# ML estimates for known or invented materials (not simulated directly)

## In5P3S3 [Pmm2], vacant P site (Va(P)), growth conditions most conducive to defect formation
ML-r2SCAN with HSE06 band edges results
remark: further charges may be stable
formation energy for E_F in the middle of the band gap: 1.8 eV

## K6O2Se [P31m]
ML-r2SCAN+rVV10 results
average electron effective mass: 0.4 m₀

## Ir2GeAsS2 [P21], (001)-oriented surface
an ML model of the study of adsorption in HSE06+D4 (starting from r2SCAN's structures) results
energy of adsorption of oxygen from D4-corrected HSE06: 1.3 eV

## CaMgAlSiAs [P3m1]
ML-DFT-HSE06 results
estimated E_gap: 0.7 eV

## RbNdP4O12 [C2/c], neutral vacant Rb site (Va(Rb)), Rb-rich
ML-DFT-r2SCAN results
defect formation enthalpy ΔH_f: 6.4 eV

## Ba3Sn3Bi4 [C2/m]
ML-DFT-r2SCAN results
formation enthalpy: -0.6 eV/atom

## NiIn4 [Im-3m]
ML-DFT-r2SCAN results
incompressibility: 64 GPa

## MgCl2(0001) [P-3m1] deposited on SrAl4O7(001) [C2/c]
ML-r2SCAN+rVV10 with HSE06 band edges results
VBO (film − the substrate): -1.8 eV